Neural-network predictions for known or invented materials (not first-principles results):

Calculations on Ir5ZnAl4 (P4/mmm) with ML-r²SCAN yield a cell volume per atom of 13 Å³/atom. With ML-r²SCAN, we obtain for Mo3Ni2Ta3 (Immm) a L* (CIELAB colour) of 82. With ML-r2SCAN+rVV10, we obtain for MoWTe2Se2 (P-6m2) an electron mass m* in the basal (ab) plane of 0.4 mₑ. Calculations on Ga2Al6Rh (P-62m) with ML-r²SCAN yield a single-crystal elastic constant C13 of 65 GPa. Calculations on Cu2InNaF8 (I422) with ML-HSE yield an αe of 10 Å³ per formula unit. Calculations on ScBi2KRb2Se6 (P-3m1) with ML-r2SCAN+rVV10 yield a cell volume per atom of 30 Å³/atom. With ML-r²SCAN, we obtain for Au2Ga3 (P4/mbm) an electronic density of states at the Fermi level N(EF) of 0.29 per eV per atom. With ML-r²SCAN, we obtain for Zn6C2O9 (Pmmm) a cell volume per atom of 11 Å³/atom. With ML-r²SCAN, we obtain for Ho2Ga4Ge2Pt7 (P4/mmm) a single-crystal elastic constant C66 of 49 GPa. With ML-r2SCAN+rVV10 with HSE06 band edges, we obtain for the silicon triboride (010) [Imma]/lithium fluoride (100) [Fm-3m] heterointerface a conduction band offset (SiB3 relative to LiF) of -4.8 eV. With ML-r²SCAN, we obtain for Rb2MnTl2V3GeO15 (C2/m) a cell volume per atom of 16 Å³/atom. Calculations on TiCr2K2Te6 (C2/m) with ML-r2SCAN+rVV10 shifted to the HSE06 gap yield an optical absorption edge at 10 μm⁻¹ (direct transitions only) of 1.1 eV.